Machine-learning estimates for real and hypothetical materials (not first-principles results)

Mg2Na14S9 (space group P-3, no. 147) by ML-r2SCAN and r2SCAN+rVV10 → static permittivity 6.9
CuSr2O2F (space group R-3m, no. 166) by ML-r2SCAN → static permittivity 7.9
Ag8SiS6 (space group Pna2_1, no. 33) by ML-r2SCAN and HSE06 → static permittivity 14.2
KTiO10N3 (space group P2_1, no. 4) by ML-r2SCAN+rVV10 → static permittivity 6.38
CoBiLi4O6 (space group P1, no. 1) by ML-r2SCAN+U and HSE06 → static permittivity 15.2
H29C22SN7O10 (space group P1, no. 1) by ML-r2SCAN and PBEsol+U → static permittivity 4.43
W2Ni2Lu2Ca2O15 (space group Pm, no. 6) by ML-r2SCAN+U → static permittivity 26.3
ZnRb2Te2 (space group P4_2/mcm, no. 132) by ML-r2SCAN and r2SCAN+rVV10 → static permittivity 7.6
InScGe2O7 (space group Cc, no. 9) by ML-r2SCAN → static permittivity 10.9
Gd3Nd2Te2NCl6O25 (space group P2_1, no. 4) by ML-r2SCAN+U and HSE06 → static permittivity 9.0
Ca4SiTe2 (space group Cc, no. 9) by ML-r2SCAN → static permittivity 19.0
ZrAlMnO5 (space group Cmc2_1, no. 36) by ML-r2SCAN+U+rVV10 and HSE06 → static permittivity 13.1
Mn5O10P2 (space group P-1, no. 2) by ML-r2SCAN and HSE06 → static permittivity 9.9
PdAg3YO4 (space group C2/c, no. 15) by ML-r2SCAN → static permittivity 12.9
HgTeI (space group C2/m) by ML-r2SCAN+rVV10 → static permittivity 17.3
AlB4O6N (space group F-43m) by ML-r2SCAN and r2SCAN+rVV10 → static permittivity 7.6
Ba3Lu2As2O9 (space group P-1) by ML-r2SCAN → static permittivity 16.8
MnBaF6 (space group R-3, no. 148) by ML-r2SCAN+U and HSE06 → static permittivity 8.0
NdRbSe2 (space group R-3m, no. 166) by ML-r2SCAN and r2SCAN+rVV10 → static permittivity 11.8
C6H38B2MgN18 (space group R-3, no. 148) by ML-r2SCAN and r2SCAN+rVV10 → static permittivity 3.99
sodium antimony hexafluoride (NaSbF6) (space group R-3, no. 148) by ML-r2SCAN → static permittivity 4.07
InBa2NaO4 (space group P-1, no. 2) by ML-r2SCAN → static permittivity 17.0
Ag7GaInLaS8 (space group C2/m, no. 12) by ML-r2SCAN → static permittivity 20.2
calcium pyrotantalate (Ca2Ta2O7) (space group Cmc2_1, no. 36) by ML-r2SCAN → static permittivity 49.6